Approximate values: calculated results with some random noise added.

Going by approximate r2SCAN meta-GGA, the activation barrier for 3D migration (upper bound) for interstitial bromine (Br_{i}) diffusion in indium gallium zinc oxide (InGaZnO4) (P2/m, ordered crystalline, singly positive) should be 2.78 eV.
The activation barrier for 3D migration (upper bound) obtained with approximate r2SCAN meta-GGA for interstitial tantalum (Ta_{i}) diffusion in hafnium(IV) oxide (HfO2) (Pca21, polar orthorhombic, net charge +5) is 3.5 eV.
Note that the approximate r2SCAN meta-GGA activation barrier for 3D migration (upper bound) for B migration by the vacancy mechanism in SiC (P63mc, 4H, on C's site, paired with a vacancy of C, charge +1) is about 6.2 eV.
The short answer is that the approximate r2SCAN meta-GGA activation barrier for 3D migration (upper bound) for migration of the Sn_{Hf}–v_{Hf} pair in hafnium(IV) oxide (HfO2) (P21/c, monoclinic, net charge -4) is 3.48 eV.
For the upper-bound estimate of the (0 0 1) in-plane migration energy barrier of Co migration by the interstitial mechanism in InGaZnO4 (P2/m, ordered crystalline, charge +2, unpaired electrons: 3), approximate r2SCAN meta-GGA yields about 1.1 eV.
The approximate r2SCAN meta-GGA data give the activation barrier for 3D migration (upper bound) for interstitial beryllium (Be_{i}) diffusion in hafnium zirconate (HfZrO4) (Pc, ordered ferroelectric, doubly positive) as 2.35 eV.
When migration of the S_{O}–v_{O} pair in gallium sesquioxide (Ga2O3) (C2/m, β-phase, net charge 0) is treated with approximate r2SCAN meta-GGA, the activation barrier for 3D migration (upper bound) is 4.20 eV.
With exchange and correlation described by approximate r2SCAN meta-GGA, the upper-bound estimate of the (1 0 0) in-plane migration energy barrier for migration of the C_{O}–v_{O} pair in aluminum(III) oxide (Al2O3) (C2/m, θ-phase, net charge 0) (remark: r2SCAN's barrier changed by +0.39 eV from the smaller supercell to the larger, so it may not be converged in the cell's size) is 4.23 eV.
Next is migration of the O_{N}–v_{N} pair in gallium mononitride (GaN) (P63mc, wurtzite, doubly positive) (remark: The guest and the vacancy have formal charges of one sign, so they may repel, and be kept together only by the definition), where approximate r2SCAN meta-GGA puts the activation barrier for 3D migration (upper bound) at about 4.8 eV.
The activation barrier for 3D migration (upper bound) that approximate r2SCAN meta-GGA assigns to interstitial ruthenium (Ru_{i}) diffusion in tungsten(IV) selenide (WSe2) (P63/mmc, bulk 2H, net charge 0, unpaired electrons: 2) is about 2.45 eV.
